formula & space group & system & functional & remark & result \\
\hline
amorphous Si53Ti23Sc18Ta6 oxynitride with 35% N & - & - & an ML model of a learned potential & - & density (d) 3.57 g/cm3 \\
cubic copper magnesium scandium selenide (Cu₃MgScSe₄) & P4̄3m & - & ML-r²SCAN & - & bulk modulus B_0 64 GPa \\
V3CrIr4 & Cmmm & (010) surface & ML-r²SCAN & - & γ_surf 2.82 J/m^2 \\
orthorhombic GeS & Pnma & (2 1 0) facet & ML-r2SCAN+D4 & - & E_vac − E_VBM 5.33 eV \\
MnSi/InP(110) Schottky contact & - & - & ML-r2SCAN with HSE06 band edges & this method failed a lab check & n-SBH 0.21 eV \\
tetragonal lithium actinium aluminum oxide (Li₂AcAlO₄) & I4̄2m & - & ML-r2SCAN+U+rVV10 & - & modulus of elasticity in shear 60 GPa \\
YSi/N-terminated diamond(100) Schottky contact & - & - & ML-r2SCAN with HSE06 band edges & this method failed a lab check & n-SBH 3.39 eV \\
Pnma SrCO₃(001)/Pnma Ca₂Ge(100) heterojunction & - & - & ML-r2SCAN+rVV10 with HSE06 band edges & - & valence band step from the substrate to the film -5.35 eV \\